Properties predicted by machine learning (not calculations):

Crystal  Symmetry  System  Method  Diffusion energy barrier [eV]
SrCaZn2Se2O2  P1  Se migration by the vacancy mechanism, charge: 2, path: the easiest  ML-r2SCAN on a learned potential's paths  0.99
LaAlO3  R-3c  lanthanum vacancy diffusion, ion charge: 3, path: the easiest  ML-r2SCAN on a learned potential's paths  4.77
Ta15W  Pm-3m  W migration by the vacancy mechanism, path: the easiest  ML-r2SCAN on a learned potential's paths  2.73
Ra5Ta4O15  P-3m1  oxygen vacancy diffusion, ion charge: -2, path: the easiest  ML-HSE06 on a learned potential's paths  1.22